monolayer SnS2 supported on Zn(0001) was studied in ML-r2SCAN+rVV10 with HSE06 band edges (remark: this method failed a lab check), where its electron barrier equals 0.2 eV.
Within ML-r²SCAN, B8 Sc2 Sn1 Ta1 in P6/mmm, No. 191 is found to have an estimated band gap of 0.0 eV.
Within ML-r²SCAN, Cs1 Li1 Pu2 S4 in Cmcm, No. 63 is found to have an estimated band gap of 0.3 eV.
Within ML-r²SCAN, La6PrAl2Si14 in P3 is found to have a bulk modulus of 79 GPa.
Within ML-r²SCAN, the (011) surface of Ge3 Ru2 Y1 in Cmcm, No. 63 is found to have a surface energy of 1.3 J/m2.
Cd1 K4 P1 Sb1 in R3m, No. 160 was studied in ML-HSE06 with spin-orbit coupling where it matters, averaged at 300 K, over all directions, where its mean hole mass in HSE06 equals 2.2 mₑ.
Zirconium replacing scandium in Sb1 Sc1 Te3 in Pnma, No. 62 was studied in ML-DD-RSH-CAM (remark: further charges may be stable), where its transition level above valence band (0/-1) equals 1.2 eV.
monolayer MoSe2 supported on PtTe2 was studied in ML-r2SCAN+rVV10 with HSE06 band edges (remark: this method failed a lab check), where its electron barrier equals 0.6 eV.